Estimated by a model fitted to DFT

We ran ML-predicted r2SCAN+rVV10 on VN(100) deposited on tetragonal PbTiO3(210) (remark: this method failed a lab check: work of separation) and found that its work of separation is 1.44 J/m². When Rh(111) deposited on KNdS2(10-11) is calculated with ML-predicted r2SCAN+rVV10 (remark: this method failed a lab check: work of separation), the work of separation is 1.39 J/m². We ran ML-predicted r2SCAN+rVV10 on CoPt(001) deposited on Li3Sb(111) (remark: this method failed a lab check: work of separation) and found that its work of separation is 2.17 J/m². When Mo2N(100) deposited on ScS(100) is calculated with ML-predicted r2SCAN+rVV10, the work of separation is 1.7 J/m². When Cu(111) in contact with Ca-terminated CaZrO3(010) is calculated with ML-predicted r2SCAN+rVV10 (remark: this method failed a lab check: a work of adhesion's change between two substrates), the work of separation is 1.14 J/m². We ran ML-predicted r2SCAN+rVV10 on NaI(100) deposited on Ag2BaSnS4(001) and found that its work of separation is 0.25 J/m². We ran ML-predicted r2SCAN+rVV10 on P-62m CaAgP(10-10) on I4/mcm TlInSe2(100) and found that its work of separation is 0.97 J/m². We ran ML-predicted r2SCAN+rVV10 on SrTl(100) deposited on HfN(100) and found that its work of separation is 1.43 J/m². When Fd-3m YIr2(111) on P63/mmc Mg(10-10) is calculated with ML-predicted r2SCAN+rVV10, the work of separation is 2.93 J/m². We ran ML-predicted r2SCAN+rVV10 on Pb(001) on HfSiO4(101) (zircon structure) (remark: this method failed a lab check: a work of adhesion's change between two substrates) and found that its work of separation is 0.67 J/m². When I4/mmm VNi3(001) on Fm-3m BaS(100) is calculated with ML-predicted r2SCAN+rVV10 (remark: this method failed a lab check: work of separation), the work of separation is 1.24 J/m². We ran ML-predicted r2SCAN+rVV10 on Fd-3m ScNi2(110) on Fm-3m Cu(111) and found that its work of separation is 3.76 J/m². When Nb2GaC(0001) deposited on BaCu2Se2(101) is calculated with ML-predicted r2SCAN+rVV10 (remark: this method failed a lab check: work of separation), the work of separation is 2.81 J/m². When P4/nmm TaMoN(001) on P6/mmm HfB2(10-11) is calculated with ML-predicted r2SCAN+rVV10, the work of separation is 2.37 J/m². When TiB2(10-11) deposited on Al(100) is calculated with ML-predicted r2SCAN+rVV10, the work of separation is 2.88 J/m². When ZrRh3(111) deposited on Pt2Te3(0001) is calculated with ML-predicted r2SCAN+rVV10, the work of separation is 2.01 J/m².